Surrogate-model predictions for materials that may not exist:

[ML-r²SCAN+rVV10 with HSE06 band edges] Fm-3m CaSe(100) on P43212 ZnP2(001): valence offset (film less substrate) = -0.52 eV